Estimates for ideal, clean interfaces

surrogate r2SCAN+rVV10 gives a cubic Rh(111)/cubic Cr(100) junction a work of separation of 4.79 J/m^2. surrogate r2SCAN+rVV10 gives a hexagonal AuSn(10-11)/tetragonal Ti5Si4(001) junction a work of separation of 2.76 J/m^2. surrogate r2SCAN+rVV10 predicts that the Au(111)/ZrC(001) interface (remark: this method has passed no lab check, and failed one on pairs that react) has a work of separation of 1.99 J/m^2. surrogate r2SCAN+rVV10 gives a cubic Co(110)/rhombohedral CdCN2(01-12) junction (remark: this method failed a lab check: work of separation) a work of separation of 1.23 J/m^2.